Estimates, from a fitted model

# ML-estimated hardness [GPa]; ML-estimated characteristic Debye temperature [K]
NiFePdB: 6.5 365
Pb0.95Fe0.14Nb1.86Ti0.05Ta0.01O6: 4.42 358
CNi2Sc2: 8.3 405
CeFe2Si2: 7.9 398
CuNi2: 2.22 422
B4MnY: 22.9 841
Ta0.36Zr0.64C: 28.2 652
MoTl2: 1.64 155
Dy0.9Y0.1AgGe: 3.88 308
PtSn0.85Sb0.12Bi0.0315Ho0.0035 (P63/mmc): 5.7 216
trigonal Mn2Sb2Se3Te2 (P-3m1, trigonal): 1.12 170
orthorhombic BaBr3Cs (Pnma, orthorhombic): 0.335 138
As3BZn3: 5.1 305
Ni0.9Co0.1Sb0.88As0.11In0.01S: 5.2 315
As8Ba5Cr2Sb4: 3.09 196
GeAsO: 4.35 263
Ni3SiY: 7.3 370
Ho2N5: 8.2 380
Yb0.0612Ti0.9588S2: 1.66 326
AlCrFeGe: 5.2 444
BGdIr3: 9.4 283
Rb6SeBr4: 0.308 139
B4DyV: 21.2 810
Cu12Pt13Sb4: 4.22 246
CaHo2O14P2Ta2: 7.9 434
Bi2S3Sr2Te2: 1.06 201
MnV3In6: 2.94 275
Ag0.33Rh0.67: 1.41 343
Ti0.56Ga0.44N: 17.6 681
O0.6N5.4H6: 0.70 310
Mg0.1Cd0.9O: 4.14 323
ZnSe0.9S0.1: 1.52 278